Crystal & Symmetry & Method & Remark & Result \\
\hline
tetragonal Cd4FKNa4O16V4 & I-4 & ML-r2SCAN, quasi-harmonic to first order & - & direction-averaged linear expansion coefficient αL(300 K) computed with the r2SCAN functional 13.7 ×10⁻⁶ K⁻¹ \\
rhombohedral I2PtS2 & R-3m & ML-r2SCAN+rVV10 & - & me* 0.43 mₑ \\
Pd(111)/Ag2F(10-10) & - & ML-r2SCAN+rVV10 & this method failed a lab check & interfacial work of separation 1.94 J/m² \\
Pt2Ga3 on top of AlGaAs2(001) & - & ML-r²SCAN & - & interface energy E_int 0.86 J/m² \\
trigonal HfSe4Si4Zr3 & P-31m & ML-r²SCAN & - & intrinsic resistivity at 300 K 24.1 micro-ohm cm \\
amorphous Si23Sb10Se67 & - & an ML model of a learned potential & - & mass density (ρ) 3.64 g/cm³ \\
amorphous Ge32Sb4Se64 & - & an ML model of a learned potential & - & mass density (ρ) 4.19 g/cm³ \\
tetragonal Gd3Nb4O20Tl2V & I-4 & ML-r²SCAN & - & shear modulus of elasticity 50 GPa \\